Estimates, from a fitted model

# ML-estimated energy gap [eV]
In1.6Cu0.27Se2.73 | 1.17
SAu [P21/c] | 1.19
In5Tl3Se6S3 | 1.88
Rb4Ag9Bi4S12 | 1.42
Ag3Sc2Mg3Gd3Te12 | 1.11
Al4GeSe7 | 2.90
ZnBaS2 | 3.40
Ta0.2P1.8Co3S8 | 1.80
Zn3Rb2Se4 | 3.04
EuCuPSe4 [Ama2] | 1.87
Ba0.9Sr0.1CoSO | 1.29
BiNbS3 | 0.40
HgB4As4Se [R3m] | 1.55
Ba2As6Se11 [P1] | 1.50
SmCdB5O10 | 5.27
CdC3.6Ge0.4O6N4H4 | 4.49